{"compound": "BeB₂S₄", "space_group": "I-4, tetragonal", "system": "B-site Fe", "method": "an ML model of the study of a defect (r²SCAN+rVV10, against HSE06's band edges, with one trapped carrier's self-interaction removed)", "remark": "further charges may be stable", "defect's formation energy in mid-gap, under the growth that favours it [eV]": 0.94}
{"compound": "Bi2P4O13", "space_group": "C2/c", "system": "N on O's site, in the growth that favours it most", "method": "ML-r²SCAN with HSE06 band edges", "remark": "further charges may be stable", "formation energy with Fermi level in mid gap [eV]": 1.10}
{"compound": "AcAt₂I", "space_group": "P-3m1, trigonal", "system": "Ac-site La", "method": "an ML model of the study of a defect (r²SCAN+rVV10, against HSE06's band edges)", "remark": "further charges may be stable", "defect's formation energy in mid-gap, under the growth that favours it [eV]": 0.12}
{"compound": "ScPSe3S", "space_group": "P-1", "system": "interstitial Se, in the growth that favours it most", "method": "ML-r²SCAN+rVV10 with HSE06 band edges", "remark": "further charges may be stable", "formation energy with Fermi level in mid gap [eV]": 1.18}
{"compound": "α-GaF₃", "system": "F interstitial, in the growth limit that most favours this defect", "method": "ML-r²SCAN with HSE06 band edges", "remark": "further charges may be stable", "formation energy with Fermi level in mid gap [eV]": 2.54}
{"compound": "Ba3Sb2O", "space_group": "Pbam", "system": "F on O's site, in the growth that favours it most", "method": "ML-r²SCAN+rVV10 with HSE06 band edges", "remark": "further charges may be stable", "formation energy with Fermi level in mid gap [eV]": 0.10}
{"compound": "Li₂W₂O₇", "space_group": "P-1, triclinic", "system": "Li-site Mg, in the growth limit that most favours this defect", "method": "ML-r²SCAN with HSE06 band edges", "remark": "further charges may be stable", "formation energy with Fermi level in mid gap [eV]": -0.36}
{"compound": "RbNpVO6", "space_group": "C2", "system": "Si on V's site, in the growth that favours it most", "method": "ML-r²SCAN with HSE06 band edges", "remark": "further charges may be stable", "formation energy with Fermi level in mid gap [eV]": 1.42}
{"compound": "YGdO₃", "space_group": "R3c, rhombohedral", "system": "antisite Gd on the Y sublattice, in the growth limit that most favours this defect", "method": "ML-r²SCAN with HSE06 band edges", "remark": "further charges may be stable", "formation energy with Fermi level in mid gap [eV]": -0.18}
{"compound": "Cd₃ZnTe₄", "space_group": "I-42m, tetragonal", "system": "Cd-site In, in the growth limit that most favours this defect", "method": "ML-r²SCAN+rVV10 with HSE06 band edges", "remark": "further charges may be stable", "formation energy with Fermi level in mid gap [eV]": 0.05}
{"compound": "AgScS₂", "space_group": "P3m1, trigonal", "system": "Sc interstitial, in the growth limit that most favours this defect", "method": "ML-r²SCAN with HSE06 band edges", "remark": "further charges may be stable", "formation energy with Fermi level in mid gap [eV]": 3.17}
{"compound": "NiY₂O₄", "space_group": "Cmcm, orthorhombic", "system": "antisite Ni on the Y sublattice, in the growth limit that most favours this defect", "method": "ML-r²SCAN with HSE06 band edges", "remark": "further charges may be stable", "formation energy with Fermi level in mid gap [eV]": 0.73}
{"compound": "InGa3N4", "space_group": "Cm", "system": "W on Ga's site", "method": "an ML model of the study of a defect (r²SCAN, against HSE06's band edges)", "remark": "further charges may be stable", "defect's formation energy in mid-gap, under the growth that favours it [eV]": 1.03}
{"compound": "Ca2Ge", "space_group": "Pnma", "system": "Ga on Ge's site, in the growth that favours it most", "method": "ML-r²SCAN with HSE06 band edges", "remark": "further charges may be stable", "formation energy with Fermi level in mid gap [eV]": 0.17}
{"compound": "ZnF₂", "space_group": "P4₂/mnm, tetragonal", "system": "Zn-site Li, in the growth limit that most favours this defect", "method": "ML-r²SCAN with HSE06 band edges", "remark": "further charges may be stable", "formation energy with Fermi level in mid gap [eV]": -0.45}
{"compound": "Cd₂TeSe", "space_group": "P-4m2, tetragonal", "system": "Cd-site In, in the growth limit that most favours this defect", "method": "ML-r²SCAN+rVV10 with HSE06 band edges", "remark": "further charges may be stable", "formation energy with Fermi level in mid gap [eV]": -0.27}
{"compound": "PbTe", "space_group": "Fm-3m, cubic", "system": "Te-site Sc, in the growth limit that most favours this defect", "method": "ML-r²SCAN+rVV10 with HSE06 band edges", "remark": "further charges may be stable", "formation energy with Fermi level in mid gap [eV]": 1.67}
{"compound": "Ta₂O₅", "space_group": "C2/c, monoclinic", "system": "Li in an interstitial position, in the growth limit that most favours this defect", "method": "ML-r²SCAN with HSE06 band edges", "remark": "further charges may be stable", "formation energy with Fermi level in mid gap [eV]": -1.28}
{"compound": "C₅H₃Br₂N", "space_group": "Pnma, orthorhombic", "system": "N interstitial, in the growth limit that most favours this defect", "method": "ML-r²SCAN with HSE06 band edges", "remark": "further charges may be stable", "formation energy with Fermi level in mid gap [eV]": 3.12}
{"compound": "C₃N₄", "space_group": "Fd-3m, cubic", "system": "antisite N on the C sublattice, in the growth limit that most favours this defect", "method": "ML-r²SCAN with HSE06 band edges", "remark": "further charges may be stable", "formation energy with Fermi level in mid gap [eV]": 3.51}
{"compound": "MgBeAl₃BO₈", "space_group": "Pmn2₁, orthorhombic", "system": "H in an interstitial position", "method": "an ML model of the study of a defect (r²SCAN, against HSE06's band edges)", "remark": "further charges may be stable", "defect's formation energy in mid-gap, under the growth that favours it [eV]": 1.92}
{"compound": "BeP₂", "space_group": "C2/c, monoclinic", "system": "P-site As", "method": "an ML model of the study of a defect (r²SCAN, against HSE06's band edges)", "remark": "further charges may be stable", "defect's formation energy in mid-gap, under the growth that favours it [eV]": 0.16}
{"compound": "Ca₃WN₄", "space_group": "Pmn2₁, orthorhombic", "system": "Ca-site vanadium", "method": "an ML model of the study of a defect (r²SCAN, against HSE06's band edges)", "remark": "further charges may be stable", "defect's formation energy in mid-gap, under the growth that favours it [eV]": 2.35}
{"compound": "RbHoZnTe3", "space_group": "P-1", "system": "V on Zn's site, in the growth that favours it most", "method": "ML-r²SCAN+rVV10 with HSE06 band edges", "remark": "further charges may be stable", "formation energy with Fermi level in mid gap [eV]": 0.77}
{"compound": "LaSc₃(BO₃)₄", "space_group": "R32, rhombohedral", "system": "Sc-site Pt, in the growth limit that most favours this defect", "method": "ML-r²SCAN with HSE06 band edges", "remark": "further charges may be stable", "formation energy with Fermi level in mid gap [eV]": 1.41}
{"compound": "CaSiO₃", "space_group": "C2/c, monoclinic", "system": "Cl in an interstitial position", "method": "an ML model of the study of a defect (r²SCAN, against HSE06's band edges, with one trapped carrier's self-interaction removed)", "remark": "further charges may be stable", "defect's formation energy in mid-gap, under the growth that favours it [eV]": 1.66}
{"compound": "MgSiAsP", "space_group": "Cc, monoclinic", "system": "antisite As on the P sublattice, in the growth limit that most favours this defect", "method": "ML-r²SCAN with HSE06 band edges", "remark": "further charges may be stable", "formation energy with Fermi level in mid gap [eV]": 0.06}
{"compound": "Mg2ZrSn2Se8", "space_group": "P212121", "system": "Se on Mg's site, in the growth that favours it most", "method": "ML-r²SCAN with HSE06 band edges", "remark": "further charges may be stable", "formation energy with Fermi level in mid gap [eV]": 1.10}
{"compound": "Be₃HgS₄", "space_group": "Pmn2₁, orthorhombic", "system": "S-site Cl", "method": "an ML model of the study of a defect (r²SCAN, against HSE06's band edges)", "remark": "further charges may be stable", "defect's formation energy in mid-gap, under the growth that favours it [eV]": 0.92}
{"compound": "Bi₁₄W₅O₃₆", "space_group": "C2, monoclinic", "system": "H in an interstitial position", "method": "an ML model of the study of a defect (r²SCAN, against HSE06's band edges)", "remark": "further charges may be stable", "defect's formation energy in mid-gap, under the growth that favours it [eV]": 0.15}
{"compound": "Bi₂Te₃O₁₂", "space_group": "P2₁/c, monoclinic", "system": "vacancy on the O sublattice, in the growth limit that most favours this defect", "method": "ML-r²SCAN with HSE06 band edges", "remark": "further charges may be stable", "formation energy with Fermi level in mid gap [eV]": 0.94}
{"compound": "Ba₄Nb₂TeO₁₂", "space_group": "R3m, rhombohedral", "system": "Nb-site W, in the growth limit that most favours this defect", "method": "ML-r²SCAN with HSE06 band edges", "remark": "further charges may be stable", "formation energy with Fermi level in mid gap [eV]": -0.33}